Neural-network predictions for real and hypothetical materials (not simulated directly):

Formula, Space group, Method, Remark, Top optical phonon [cm⁻¹]
Y3Ni2B7C, "I4/m, #87", ML-r2SCAN, without LO-TO splitting, 1173
Y3NiHfN5, R3m, ML-r2SCAN, without LO-TO splitting, 648
Zr4SiNiRh2, "P4/mmm, #123", ML-r2SCAN, without LO-TO splitting, 261
K2Ta5O9, "P4/mmm, #123", ML-r2SCAN, without LO-TO splitting, 720
LaGa3O6, "Fmmm, #69", ML-r2SCAN, without LO-TO splitting, 759
Y2MgPtO6, "R3, #146", ML-r2SCAN, without LO-TO splitting, 653
Sn2Mo3O11, R-3c, ML-HSE06, without LO-TO splitting, 1016
Ti(O2)F4, "P-1, #2", ML-r²SCAN+rVV10, without LO-TO splitting, 1884